Estimates for ideal, clean interfaces

{"formula": "Pmmn CuTe(001) on I-42d ZnCN2(110)", "xc": "ML-predicted r²SCAN+rVV10", "remark": "this method failed a lab check: work of separation", "separation work [J/m²]": 0.3}
{"formula": "P63/mmc Ta4AlC3(0001) on Cmce CoGe2(110)", "xc": "ML-predicted r²SCAN+rVV10", "separation work [J/m²]": 4}
{"formula": "cubic Ti2C(110) with a cubic SrMg(100) overlayer", "xc": "ML-predicted r²SCAN+rVV10", "separation work [J/m²]": 2.4}
{"formula": "cubic SrHg(110) with a hexagonal MgB2(0001) overlayer", "xc": "ML-predicted r²SCAN+rVV10", "separation work [J/m²]": 2.6}
{"formula": "orthorhombic BaZnOS(010) with a hexagonal Ti(10-10) overlayer", "xc": "ML-predicted r²SCAN+rVV10", "remark": "this method failed a lab check: work of separation", "separation work [J/m²]": 1.3}
{"formula": "Fm-3m LiF(100) on Fd-3m Co3O4(100)", "xc": "ML-predicted r²SCAN+rVV10", "separation work [J/m²]": 0.9}
{"formula": "cubic Ir(100) with a cubic Pd3Sn(100) overlayer", "xc": "ML-predicted r²SCAN+rVV10", "separation work [J/m²]": 4.3}
{"formula": "P-3m1 Ta2C(01-11) on Pnma YCuS2(100)", "xc": "ML-predicted r²SCAN+rVV10", "remark": "this method failed a lab check: work of separation", "separation work [J/m²]": 1.5}
{"formula": "P63/mmc V2GaC(10-10) on P4/nmm BaHCl(001)", "xc": "ML-predicted r²SCAN+rVV10", "remark": "this method failed a lab check: work of separation", "separation work [J/m²]": 0.4}
{"formula": "rhombohedral BaNiF6(10-10) with a t-ZrO2(001) overlayer", "xc": "ML-predicted r²SCAN+rVV10", "separation work [J/m²]": 0.6}
{"formula": "tetragonal Ga2AsP(100) [zincblende (110)] with an orthorhombic GeSe(001) overlayer", "xc": "ML-predicted r²SCAN+rVV10", "separation work [J/m²]": 0.6}
{"formula": "NaCl-type InTe(111) with a cubic Cu3Au(111) overlayer", "xc": "ML-predicted r²SCAN+rVV10", "separation work [J/m²]": 1.5}